Surrogate-model predictions for real and hypothetical materials (not simulated directly):

With ML-DFT (r2SCAN), we obtain for AgPd₃Ge [Pbcm] a resistivity at 300 K of 12.5 μΩ cm.

Calculations on Mg3Al12CuO4 [Fddd] with ML-DFT (r2SCAN) yield a resistivity at 300 K of 25.9 μΩ cm.

Calculations on Ag₂Pd₅Sc [I4/mmm] with ML-PBEsol+SOC yield a resistivity at 300 K of 10.8 μΩ cm.

Calculations on BeFe₂Si [I4/mmm] with ML-DFT (PBEsol) yield a resistivity at 300 K of 21.1 μΩ cm.

Calculations on PbAg₆ZnLa₆Ca₄ [Fm3̄m] with ML-DFT (r2SCAN) yield a resistivity at 300 K of 99 μΩ cm.

Calculations on Al₃Ir₂ [P3̄m1] with ML-DFT (r2SCAN) yield a resistivity at 300 K of 12.3 μΩ cm.

Calculations on GeP [Fm3̄m] with ML-DFT (r2SCAN) yield a resistivity at 300 K of 5.9 μΩ cm.

With ML-DFT (r2SCAN), we obtain for Fe₂ZrSiP [I4mm] a resistivity at 300 K of 23.1 μΩ cm.

With ML-DFT (r2SCAN), we obtain for Hf₈O₃N₂ [C2/m] a resistivity at 300 K of 95 μΩ cm.

Calculations on Zn₃CuPt₂Hf₃ [P6̄2m] with ML-DFT (r2SCAN) yield a resistivity at 300 K of 40.7 μΩ cm.

With ML-DFT (r2SCAN), we obtain for RhCoGa₆Sc₈ [Pmm2] a resistivity at 300 K of 64 μΩ cm.

Calculations on MgB₄ [C2/m] with ML-DFT (r2SCAN) yield a resistivity at 300 K of 32.7 μΩ cm.

Calculations on Zr₃Hf [Pmmn] with ML-DFT (r2SCAN) yield a resistivity at 300 K of 39.9 μΩ cm.

With ML-DFT (PBEsol), we obtain for Fe₂Ge₃ [R3̄c] a resistivity at 300 K of 100 μΩ cm.

With ML-DFT (r2SCAN), we obtain for MnTa₂Ti [F4̄3m] a resistivity at 300 K of 25.7 μΩ cm.

Calculations on Zr3Be4C5 [R-3m] with ML-DFT (r2SCAN) yield a resistivity at 300 K of 16.6 μΩ cm.